Neural-network predictions for possibly hypothetical materials:

Crystal & Space group & Functional & Bulk modulus [GPa] \\
\hline
CuCoCrSiH$_{3}$F & I-4m2 & ML-r2SCAN & 93 \\
BaZnTi2N4 & P4/nmm & ML-r2SCAN & 140 \\
Cr$_{2}$TiBaB$_{2}$O$_{9}$ & P2/c & ML-r2SCAN+U & 161 \\
Pt$_{2}$Ni$_{7}$ & I4$_{1}$/amd & ML-r2SCAN & 222 \\